Machine-learning estimates.

[ML-r2SCAN+rVV10] Co12H9BrIn2N2O4 (P-1): VB1–VB2 splitting = 0.035 eV